Neural-network predictions

Task: estimate the ML-r2SCAN+rVV10 shifted to the HSE06 gap result for P22F46N6O2 (space group P-1).
Answer: energy at which direct absorption first reaches 10 per micrometre 4.5 eV

Task: estimate the ML-r2SCAN with HSE06's shift result for amorphous Nb$_{0.37}$Zr$_{0.37}$Ta$_{0.26}$O$_{2.31}$ (remark: a learned potential made the glass; this method failed a lab check).
Answer: refractive index at 633 nm 2.17

Task: estimate the ML-r2SCAN+rVV10 shifted to the HSE06 gap result for SnC$_{10}$N$_2$H$_8$Cl$_2$ (space group No. 65).
Answer: ideal PCE at 0.5 μm absorber thickness (direct transitions only) 7 %

Q: What does ML-r2SCAN+rVV10 give for HfRu(100) [Pm$\bar{3}$m] on an AuSn(0001) [P6$_3$/mmc] substrate?
A: The ΔΦ (film relative to the substrate) is -0.4 eV.